{"formula": "InN3SiSn", "sg": "#31", "xc": "ML-r²SCAN", "high-frequency dielectric constant ε∞": 6.81}
{"formula": "Ca3CrN3", "sg": "Cmcm", "xc": "ML-HSE06", "high-frequency dielectric constant ε∞": 6.55}